A fitted model's guesses for known or invented materials

ZnGa3ON3 (P1), C atom occupying an O lattice site by ML-HSE06 hybrid DFT (remark: further charges may be stable) -> (0/−) defect level above the top of the valence band 1.13 eV
ZrO2 with a Sb3Mg metal gate by ML-r2SCAN meta-GGA (remark: a learned potential made the glass; this method failed a lab check) -> effective metal work function 3.92 eV